Estimates, from a fitted model

# ML-estimated transverse sound velocity [km/s]; ML-estimated melting point [kelvins]
Ba₂Yb₀.₉Pr₀.₁EuO₆ is 2.68, 2200
BiAlBa₂Se₅ is 1.90, 1300
SiZr₃C₂ is 4.55, 2700
AlPdGe is 2.38, 1100
Li₂Pd₀.₉₉In₀.₀₁Se₂ is 1.74, 1000
Au₆GaK₄SeS₅ is 1.25, 930
Ag₀.₀₆Ni₀.₉₄ is 2.92, 1600
Dy₂BeO₄ is 3.10, 2200
Pd₃S is 1.97, 1200
Sn₁.₆₂Ge₀.₃₈O₄ is 3.86, 1800
K₁.₆Rb₀.₄Cd₂S₃O₁₂ is 2.38, 1100
Os₀.₅Ta₀.₅O₂ is 3.16, 1900
MgCO2 is 4.26, 1300
InGeS3 is 2.10, 1100
AlAg₀.₈₅Rb₀.₁₅Se₂ is 1.80, 1200
MgLiTe (P4/nmm) is 2.16, 1200
CuIn₀.₇₆Ga₀.₂₄Se₂ is 2.06, 1200
MnCaRu₄As₄ is 2.78, 1500
PbHg₂Cr₂Ag₂S₇ is 1.78, 1100
NaCs₂S is 1.20, 720
NbCuO₂ is 3.06, 1600
Hf₃SiC₂ is 3.47, 3000
Gd₀.₈Tm₀.₂ is 1.70, 1500
EuBr₃ is 1.45, 880
LuNi0.98Fe0.02Sb is 2.57, 1800
Ti₀.₃Cr₀.₇B₁.₉₇ is 6.4, 2600